Surrogate-model predictions

[ML-predicted HSE06] monoclinic HfO2, C_O-Fe_Hf pair (remark: shallow levels aren't counted): +4/+2 thermodynamic level (from VBM) = 2.23 eV
[ML-estimated r2SCAN] wurtzite BeO, interstitially diffusing Ti in the +2 charge state: migration barrier = 1.68 eV
[surrogate HSE06] SiC, H on C moving with a neighbouring V_C in charge state +1, 3C: migration enthalpy = 2.39 eV
[ML-estimated HSE06] baddeleyite (ZrO2), Mg on Zr's site next to P on Zr's site (remark: shallow levels aren't counted): -1/-3 level, VBM-referenced = 4.46 eV
[ML-predicted HSE06] B1 MgO, nearest-neighbour configuration of interstitial Be and As on the O sublattice: binding energy (positive if they attract) (As_O(0) + Be_i(+2) → As_O–Be_i(+2)) = 0.52 eV
[ML-estimated HSE06] bulk 2H-WSe2, Fe_W-V_Se complex: association energy for Fe_W(0) + v_Se(-1) → Fe_W–v_Se(-1) = 0.51 eV
[estimated HSE06] wurtzite GaN, nearest-neighbour pair of F at a site normally held by N and one Ni atom in place of a host Ga atom: binding energy when E_F lies at mid-gap = 1.66 eV
[estimated HSE06] cubic Sc2O3 in Ia-3, Hf_Sc-V_O complex: binding energy (positive if they attract) (Hf_Sc(+1) + v_O(+1) → Hf_Sc–v_O(+2)) = -0.36 eV
[estimated HSE06] zinc-blende ZnTe, diffusing Ge interstitials carrying total charge 0: diffusion barrier = 0.59 eV
[ML-predicted HSE06] zinc-blende CdTe, empty Te lattice site next to the Hf_Cd substitutional defect (remark: shallow levels aren't counted): transition level above valence band (+4/+2) = 0.32 eV
[estimated HSE06] hexagonal BN, Be_i interstitial beside Zr on the B site (remark: shallow levels aren't counted): +3/+1 charge-state transition energy above the VBM = 1.63 eV
[ML-estimated HSE06] zinc-blende GaAs, empty Ga lattice site paired with the P-on-Ga substitution at nearest-neighbour distance: binding energy (positive if they attract) (between neutral defects) = 2.43 eV
[ML-HSE06] diamond, complex of F at a C site and a Cr interstitial (remark: shallow levels aren't counted): E_C − ε(-1/-2) = 0.22 eV
[ML-HSE06] Si-I, N on Si's site next to interstitial Li: complex binding energy for total charge +1 = 0.31 eV
[surrogate HSE06] fluorite CeO2, Fe substituting for Ce as a nearest neighbour of one Cl atom in place of a host O atom: charge-conserving binding energy for Cl_O(+1) + Fe_Ce(-2) → Cl_O–Fe_Ce(-1) = 1.31 eV
[ML-predicted HSE06] ZnSe in F-43m, mobile interstitial Ga carrying total charge +1, zinc-blende: activation energy for migration = 0.97 eV